# Output of a DFT surrogate (not simulated directly)

crystal & symmetry & functional & static relative permittivity \\
\hline
Ba3YMo2O9 & Cm & ML-r²SCAN+U+rVV10 and HSE06 & 28.4 \\
Tm4La2O9 & C2, No. 5 & ML-r²SCAN & 15.4 \\
SrFe2O4 & I41/a & ML-r²SCAN & 13.3 \\
BeSr3O4 & Pm-3m, No. 221 & ML-PBE0 & 26.4 \\
TcMnRbKO8 & P4/m, No. 83 & ML-r²SCANh & 6.18 \\
VO5As & C2, No. 5 & ML-r²SCAN & 12.4 \\
Al10Ba7B7O21F25 & P-1, No. 2 & ML-r²SCAN & 8.2 \\
Sn2Mg2SbP3 & C2, No. 5 & ML-r²SCAN and r²SCAN+rVV10 & 11.7 \\
HgAg2SiTeS3 & Cm, No. 8 & ML-r²SCANh & 13.6 \\
Mg2CaN2 & P-3m1, No. 164 & ML-r²SCAN & 15.3 \\
NZP-type CaTi4P6O24 & - & ML-r²SCANh & 13.8 \\
C19H16N2OS & P1, No. 1 & ML-r²SCAN and r²SCAN+rVV10 & 3.91 \\
RuInSr2O6 & P2_1/c, No. 14 & ML-r²SCAN and HSE06 & 20.0 \\
ZrCoSbO6 & P312, No. 149 & ML-r²SCAN+U and HSE06 & 17.7 \\
Zn5Mg7O12 & P4/mmm, No. 123 & ML-r²SCAN & 13.6 \\
W3Nd2Be6O18 & R-3m, No. 166 & ML-r²SCAN & 21.0 \\
SnSc2O5 & Cmcm, No. 63 & ML-r²SCAN & 12.0 \\
C8H20Br2SbO6 & P-1, No. 2 & ML-r²SCAN+rVV10 and HSE06 & 4.51 \\
Zn4MnTi5Ca2O18 & Cc, No. 9 & ML-r²SCAN+U & 33.1 \\
Rh2CoO4 & P2_1/m, No. 11 & ML-r²SCAN+U and PBEsol+U & 15.3 \\
Ti2NiO5 & C2/c, No. 15 & ML-r²SCAN+U, with HSE06's ε∞ & 28.4 \\
CuNaO2 & P2_12_12_1, No. 19 & ML-PBEsol+U & 9.0 \\
Mo3Ni4MgO12 & P2/m, No. 10 & ML-r²SCAN+U and PBEsol+U & 19.1 \\
MgNa2SiSe4 & I-4, No. 82 & ML-r²SCANh & 7.8 \\
Ag5V2Mg2AsS7O6 & C2/m, No. 12 & ML-r²SCAN and HSE06 & 11.0 \\
Pd2NaF5 & Imma, No. 74 & ML-r²SCAN and HSE06 & 5.10 \\
Cu3Na2Ge4O12 & P-1, No. 2 & ML-r²SCAN and HSE06 & 8.5 \\
double perovskite HfMgLa2O6 & - & ML-r²SCAN+U & 26.0 \\
Mg2SiO4 & Cmc2_1, No. 36 & ML-r²SCAN & 15.5 \\
Mg2Si2O7 & C2/c, No. 15 & ML-HSE & 5.58 \\
Al2Cu3YO6 & C2/m, No. 12 & ML-HSEsol & 9.9 \\
LiSiGe6 & Cmce, No. 64 & ML-r²SCAN & 19.4 \\